Machine-learning estimates, not calculations

P2_13 RhSi(110) covered by Pm-3m PrHg(110)
functional: ML-predicted r2SCAN+rVV10
work of separation per unit area: 2.5 J/m²

P6_3/mmc Be(0001) covered by P6_3/mmc WB2(10-12)
functional: ML-predicted r2SCAN+rVV10
work of separation per unit area: 3.1 J/m²

NiAl(110) in contact with wurtzite-type BeO(11−20)
functional: ML-predicted r2SCAN+rVV10
remark: this method failed a lab check: a work of adhesion's change between two substrates
interface separation energy: 0.5 J/m²

Fm-3m Rb2Te(110) covered by C2/m BaBiO3(111)
functional: ML-predicted r2SCAN+rVV10
work of separation per unit area: 0.9 J/m²